Properties predicted by machine learning (not calculations)

[ML-RPBE] Ga27As26N (F-43m), (110) surface: Ead of O using RPBE = 0.76 eV
[ML-RPBE] VPr3N(100) (#221): Ead of N using RPBE = -2.13 eV
[an ML model of the study of adsorption in HSE06 (starting from r2SCAN+rVV10's structures)] CsTmS2 (C2/c), (101) surface: DFT-HSE06 adsorption energy of atomic sulfur = 0.25 eV
[ML-DFT (r2SCAN)] Cr6CTe(0001) (#163): adsorption energy E_ads of F at the r2SCAN level = -1.85 eV
[ML-RPBE] Ni4Cu3TiLi2(501) (#20): Ead of N using RPBE = -0.71 eV
[ML-DFT (r2SCAN)] MoFe2Pb3O9(10-10) (#194): adsorption energy of CO calculated with the r²SCAN functional = -0.39 eV
[an ML model of the study of adsorption in HSE06+D4 (starting from r2SCAN's structures)] La2C2Cl(105) (#139): HSE06-D4 adsorption energy of CO = -1.46 eV
[ML-BEEF-vdW, on RPBE's structures] Cu2GaAl2 (Pmmn), (021) surface: adsorption energy ΔE_O calculated with the BEEF-vdW functional = -1.19 eV
[an ML model of the study of adsorption in HSE06+D4 (starting from r2SCAN+rVV10's structures)] Mg6Cd2In3Ag3S14 (I222), (013) surface: E_ads(O) from HSE06+D4 = 1.48 eV
[an ML model of the study of adsorption in HSE06 (starting from r2SCAN's structures)] Al2SrO4(100) (#227): DFT-HSE06 adsorption energy of atomic fluorine = 0.38 eV
[an ML model of the study of adsorption in HSE06 (starting from r2SCAN+rVV10's structures)] RbCs3Se3O(21-30) (#186): CO adsorption energy (HSE06) = -0.41 eV
[ML-RPBE] GaFe5Si2(10-11) (#166): Ead of H using RPBE = -0.50 eV
[ML-RPBE] NiCu4Au2 (I4/mcm), (100) surface: Ead of H using RPBE = -0.12 eV
[an ML model of the study of adsorption in HSE06+D4 (starting from r2SCAN+rVV10's structures)] PtMo3(0001) (#194): HSE06-D4 adsorption energy of CO = -2.14 eV
[an ML model of the study of adsorption in HSE06+D4 (starting from r2SCAN+rVV10's structures)] PbTl2Ti6C3(0001) (#194): E_ads(S) from HSE06+D4 = -3.77 eV
[ML-RPBE] Rh5Y6(100) (#12): adsorption energy of CO calculated with the RPBE functional = -1.89 eV
[an ML model of the study of adsorption in HSE06 (starting from r2SCAN's structures)] Ta4SiN(111) (#12): OH adsorption energy (HSE06) = -1.76 eV
[ML-RPBE] Bi8CrY9(111) (#216): Ead of H using RPBE = -0.73 eV
[ML-DFT (r2SCAN)] Fe3Tb2Si(10-12) (#194): adsorption energy of COOH calculated with the r²SCAN functional = -2.87 eV
[ML-DFT (r2SCAN)] Ta2VFe (P4/mmm), (110) surface: adsorption energy of CH3 calculated with the r²SCAN functional = -0.34 eV
[ML-DFT (r2SCAN)] YTi3N4 (Cmmm), (151) surface: adsorption energy E_ads of S at the r2SCAN level = -1.59 eV
[ML-DFT (r2SCAN)] Cu2La5As6(311) (#12): adsorption energy E_ads of O at the r2SCAN level = -1.31 eV
[ML-RPBE] Au4Li(001) (#87): adsorption energy of CO calculated with the RPBE functional = -0.23 eV
[ML-DFT (r2SCAN)] V4CsS8(30-1) (#5): adsorption energy E_ads of F at the r2SCAN level = -0.38 eV